# Predictions of a model fitted to DFT for real and hypothetical materials (not calculations)

compound  method  areal energy density of the interface [J m-2]
O-terminated diamond (111) with a Zr₂Si overlayer  ML-r²SCAN  -5.6
PtTe on AlSb(001)  ML-r²SCAN  0.1
GaAs (100) with a Pd₂B overlayer  ML-r²SCAN  0.6
GaAs (100) with a Sc₃In overlayer  ML-r²SCAN  -1.6
AlAs (001) with a Cr₃Si overlayer  ML-r²SCAN  2.2
AlGaSb₂ (001) with a ScPt₃ overlayer  ML-r²SCAN  0.2
F-terminated diamond (100) with a Nb₃Au overlayer  ML-r²SCAN  -1.9
Ge (111) with a Sc₃In overlayer  ML-r²SCAN  -1.4
AlGaN₂ (000-1) with a Hf₃Rh₅ overlayer  ML-r²SCAN  1.7
Mo3Si on Ge(001)  ML-r²SCAN  1.5
InGaP₂ (001) with a HfB₂ overlayer  ML-r²SCAN  1.5
BP (001) with a ZrNi overlayer  ML-r²SCAN  0.4
O-terminated diamond (110) with a Zr₃In overlayer  ML-r²SCAN  -4.7
InGaP₂ (001) with a ScPd overlayer  ML-r²SCAN  -0.3
InAs (100) with an Yb₃Si₅ overlayer  ML-r²SCAN  0.3
InGaP₂ (110) with a ScPt overlayer  ML-r²SCAN  0.2